# Approximate values from a learned model for real and hypothetical materials (not simulated directly)

ML-HSE06 hybrid DFT run on gallium oxide (Ga2O3) (C2/m), Mg incorporated on the Ga sublattice (Mg_Ga) (remark: further charges may be stable) finished: transition level above valence band (0/-1) = 0.79 eV
ML-DD-RSH-CAM run on InVO4 (P2/c), Mg on In's site (remark: further charges may be stable) finished: transition level above valence band (0/-1) = 1.23 eV
ML-r2SCAN with HSE06 band edges run on CaH2 (Pnma), Li on Ca's site (remark: further charges may be stable) finished: transition level above valence band (0/-1) = 1.16 eV
ML-r2SCAN with HSE06 band edges run on YP5 (P21/m), C on P's site (remark: further charges may be stable) finished: transition level above valence band (0/-1) = 0.24 eV
ML-r2SCAN+rVV10 with HSE06 band edges run on SnMgAg2Se4 (I-42m), N incorporated on the Se sublattice (N_Se) (remark: further charges may be stable) finished: transition level above valence band (0/-1) = 0.35 eV
ML-DD-RSH-CAM run on BaSnGeO5 (C2/c), N on O's site (remark: further charges may be stable) finished: transition level above valence band (0/-1) = 3.72 eV
ML-HSE06 hybrid DFT run on ordered Hg0.5Zn0.5S (Pmn21), Li incorporated on the Zn sublattice (Li_Zn) (remark: further charges may be stable) finished: transition level above valence band (0/-1) = 0.03 eV
ML-r2SCAN with HSE06 band edges run on sillenite-type bismuth silicon oxide, O self-interstitial (O_i) (remark: further charges may be stable) finished: transition level above valence band (0/-1) = 1.49 eV
ML-HSE06 hybrid DFT run on HgK2GeTe4 (I-42m), Te antisite on the K site (Te_K) (remark: further charges may be stable) finished: transition level above valence band (0/-1) = 0.85 eV
ML-r2SCAN with HSE06 band edges run on CdAg2OSeS3 (Cm), Sc incorporated on the Cd sublattice (Sc_Cd) (remark: further charges may be stable) finished: transition level above valence band (0/-1) = 1.34 eV
ML-DD-RSH-CAM run on RuGe (P213), In on Ge's site (remark: further charges may be stable) finished: transition level above valence band (0/-1) = 0.00 eV
ML-r2SCAN+rVV10 with HSE06 band edges run on Ba11InSb9 (Iba2), In vacancy (remark: further charges may be stable) finished: transition level above valence band (0/-1) = 0.37 eV
ML-HSE06 hybrid DFT run on In7BN8 (Cm), N antisite on the B site (N_B) (remark: further charges may be stable) finished: transition level above valence band (0/-1) = 1.42 eV
ML-r2SCAN+rVV10 with HSE06 band edges run on antimony thiophosphate (SbPS4) (P-1), N incorporated on the Sb sublattice (N_Sb) (remark: further charges may be stable) finished: transition level above valence band (0/-1) = 1.28 eV
ML-DD-RSH-CAM run on ordered Ge0.3125Si0.6875 (P1), Sb incorporated on the Ge sublattice (Sb_Ge) (remark: further charges may be stable) finished: transition level above valence band (0/-1) = 1.32 eV
ML-DD-RSH-CAM run on Na4WO5 (P-1), Nb on W's site (remark: further charges may be stable) finished: transition level above valence band (0/-1) = 2.92 eV
ML-HSE06 hybrid DFT run on Al14Ca11O32 (C2), Ga incorporated on the O sublattice (Ga_O) (remark: further charges may be stable) finished: transition level above valence band (0/-1) = 3.98 eV
ML-r2SCAN with HSE06 band edges run on palladium tetrafluoride (PdF4) (Fdd2), O incorporated on the F sublattice (O_F) (remark: further charges may be stable) finished: transition level above valence band (0/-1) = 2.76 eV
ML-r2SCAN with HSE06 band edges run on SrSi2O5 (Cmce), O vacancy (remark: further charges may be stable) finished: transition level above valence band (0/-1) = 6.03 eV
ML-HSE06 hybrid DFT run on Ba3S4I2 (C2/c), O incorporated on the I sublattice (O_I) (remark: further charges may be stable) finished: transition level above valence band (0/-1) = 0.71 eV
ML-r2SCAN with HSE06 band edges run on Sr2BN2F (Pnma), Ge incorporated on the B sublattice (Ge_B) (remark: further charges may be stable) finished: transition level above valence band (0/-1) = 1.79 eV
ML-HSE06 hybrid DFT run on AlSi4C4N (Cmc21), Au on Al's site (remark: further charges may be stable) finished: transition level above valence band (0/-1) = 1.76 eV
ML-HSE06 hybrid DFT run on Y3O4Br (Cmcm), Cl incorporated on the O sublattice (Cl_O) (remark: further charges may be stable) finished: transition level above valence band (0/-1) = 5.53 eV
ML-r2SCAN+rVV10 with HSE06 band edges run on C9H7NO4Zn (C2/c), Cl on O's site (remark: further charges may be stable) finished: transition level above valence band (0/-1) = 4.32 eV